About these data: all values are estimated by a machine-learned model of the named method and are neither calculated nor measured. Some random noise has been added.

We consider a vacancy of N next to Na on Si's site in beta-Si3N4 (P63/m), for which the ML-predicted HSE06 pairing energy (neutral defects, energy cost of separating the pair) is 5.6 eV.
Within ML-predicted HSE06, the complex binding energy (isolated defects minus complex) for neutral pair from neutral constituents for a defect pair of a substitutional Na impurity at the Zr site and the O vacancy in ZrSiO$_{4}$ (I4$_{1}$/amd, no. 141) comes to 8.2 eV.
For a system consisting of a pair made of a substitutional In impurity at the La site and interstitial S in hexagonal lanthanum oxide, the ML-predicted HSE06 binding energy (positive if they attract) (between neutral defects) is about 1.2 eV.
[ML-predicted HSE06] The binding energy (positive if they attract) (between neutral defects) for a vacancy of La next to As on O's site in hexagonal La2O3 (P-3m1) is about 2.9 eV.
Based on ML-predicted HSE06, the E$_{b}$ for neutral pair from neutral constituents (energy released on pairing) for the Bi–As complex (Bi$_{O}$–As$_{O}$) in sinoite (Si$_{2}$N$_{2}$O) is estimated at 0.7 eV.
The ML-predicted HSE06 value of the E<sub>b</sub> (positive means attraction) for neutral defects for the bromine-gold pair (Br<sub>O</sub>–Au<sub>i</sub>) in cubic MgO (Fm-3m, cubic) is 2.8 eV.
The ML-predicted HSE06 number for the E$_{bind}$ (neutral defects, isolated defects minus complex) of the Cu$_{i}$–Ba$_{Be}$ complex in bromellite (BeO) is 1.3 eV.
Entry for the (Hf_Ti–Naᵢ) defect complex in rutile (TiO₂): ML-predicted HSE06 binding energy (positive if they attract) (between neutral defects) = about 0.76 eV.
Entry for the nearest-neighbour pair of an adsorbed hafnium atom and an adsorbed vanadium atom in monolayer MoS₂: ML-predicted HSE06 binding energy (separated minus paired, all defects neutral) = 0.37 eV.
Next is a complex of lithium substituting for silicon and a missing oxygen atom in sinoite (disilicon dinitride oxide), where ML-predicted HSE06 puts the binding energy E_b (positive = bound) for neutral pair from neutral constituents at about 5.10 eV.
The E$_{bind}$ (positive means attraction) for neutral pair from neutral constituents that ML-predicted HSE06 assigns to a pair made of Ni at the Ge position and Sb at the Ge position in tetragonal germanium dioxide is 3.3 eV.
Entry for the complex formed by a P atom occupying a Zr lattice site and a Fe atom occupying a Zr lattice site (PZr–FeZr) in baddeleyite (zirconia): ML-predicted HSE06 pairing energy (neutral pair from neutral constituents, energy cost of separating the pair) = about 4.8 eV.
The table lists the ML-predicted HSE06 pair binding energy (neutral defects, > 0 is attractive) for a nearest-neighbor $\mathrm{Sb_{S}}$–$\mathrm{N_{S}}$ pair in cubic zinc(II) sulfide as about 0.85 eV.
Modelling the Mg-Ru pair (Mg_Y–Ru_i) in cubic Y2O3 with ML-predicted HSE06, one finds that the binding energy Eb for neutral defects (positive if bound) is 5.0 eV.
Question: For the nearest-neighbour configuration of the hafnium-on-Mo substitution and one tellurium atom in place of a host S atom in monolayer MoS₂, what is the neutral-state binding energy in ML-predicted HSE06? Answer: 0.24 eV.
The binding energy (positive if they attract) (between neutral defects) for the (Na$_{i}$–P$_{O}$) defect complex in quartz-type GeO$_{2}$, according to ML-predicted HSE06, is 2.6 eV.
The E_b (positive means attraction) for neutral defects that ML-predicted HSE06 assigns to a pair made of a Sb dopant on an As site and a S dopant on an As site (Sb_{As}–S_{As}) in cubic BAs (F4̄3m) is 0.9 eV.
The ML-predicted HSE06 prediction for the pair binding energy (neutral pair from neutral constituents, > 0 is attractive) of a vacancy of Zn next to Sr on Zn's site in zinc-blende ZnSe (F-43m) is 1.0 eV.
